Q: What does ML-hybrid DFT (HSE06) give for hexagonal Sn₅Hf₅As₄P₆O₄₀ (space group P6₃mc)?
A: The ε∞ is 3.05.

Task: estimate the ML-r2SCAN and r2SCAN+rVV10 result for monoclinic Ta₂Ba₃Cs₂Se₉S₃ (space group P2₁).
Answer: ε∞ 5.44

Task: estimate the ML-PBE0 result for orthorhombic HfLa₂O₅ (space group Cmcm).
Answer: ε∞ 3.46

Task: estimate the ML-hybrid DFT (HSE06) result for tetragonal TiSrSi₃O₉ (space group P4̄).
Answer: ε∞ 2.62

Task: estimate the ML-r2SCAN and r2SCAN+rVV10 result for AgGaTeSe (space group I212121).
Answer: ε∞ 8.8

Task: estimate the ML-DFT-PBEsol result for Gd4Hf3O12 (space group P-1).
Answer: ε∞ 4.72

Q: What does ML-HSEsol give for tetragonal MoV₂TiO₁₀ (space group P4/n)?
A: The ε∞ is 4.82.

Q: What does ML-hybrid DFT (HSE06) give for rhombohedral MnZnO₂ (space group R3̄m)?
A: The ε∞ is 4.68.

Task: estimate the ML-r2SCAN+U+rVV10 and HSE06 result for tetragonal MnCs₃Cl₆ (space group I4/mmm).
Answer: ε∞ 2.86

Q: What does ML-DFT (r2SCAN) give for triclinic Ga₃RbAs₈Cl₁₂ (space group P1)?
A: The electronic part of the relative permittivity at the r²SCAN level is 3.66.

Task: estimate the ML-DFT (r2SCAN) result for monoclinic MoTaCe₂Ac₂O₁₂ (space group C2/c).
Answer: ε∞ 5.23

Q: What does ML-DFT (r2SCAN) give for tetragonal Sc₂Ba₃O₅Se (space group P4/mmm)?
A: The ε∞ is 4.58.

Q: What does ML-DFT (r2SCAN) give for orthorhombic aluminum tetraoxycarbide (Al₄CO₄) (space group Cmc2₁)?
A: The ε∞ is 3.11.

Q: What does ML-DFT (r2SCAN) give for monoclinic Sn₂ScNaO₆ (space group P2₁/m)?
A: The electronic part of the relative permittivity at the r²SCAN level is 3.69.

Task: estimate the ML-r2SCAN and r2SCAN+rVV10 result for rhombohedral InCdPSe (space group R3m).
Answer: ε∞ 8.2

Q: What does ML-DFT (r2SCAN) give for monoclinic C₂₄H₂₈O₁₁S₂ (space group C2)?
A: The ε∞ is 2.61.

Q: What does ML-HSEsol give for rhombohedral Ba₂AsCl (space group R3̄m)?
A: The ε∞ is 5.15.

Q: What does ML-DFT (r2SCAN) give for Na3Mg4CaOF11 (space group Pm)?
A: The electronic part of the relative permittivity at the r²SCAN level is 2.05.

Task: estimate the ML-hybrid DFT (HSE06) result for trigonal InGeSe₃ (space group P3̄1m).
Answer: ε∞ 7.80

Q: What does ML-r2SCAN+U and HSE06 give for Sr2HfMoO6 (space group I4/mmm)?
A: The ε∞ is 4.67.

Q: What does ML-DFT (r2SCAN) give for ZnB2O4 (space group R-3)?
A: The electronic part of the relative permittivity at the r²SCAN level is 3.12.

Task: estimate the ML-r2SCAN and HSE06 result for monoclinic W₃Fe₂LuClO₁₃ (space group C2/m).
Answer: ε∞ 3.82

Task: estimate the ML-DFT (r2SCAN) result for YSrO4 (space group C2/c).
Answer: electronic part of the relative permittivity at the r²SCAN level 3.67

Task: estimate the ML-DFT (r2SCAN) result for Cs5SnSb3 (space group Pnma).
Answer: electronic part of the relative permittivity at the r²SCAN level 6.56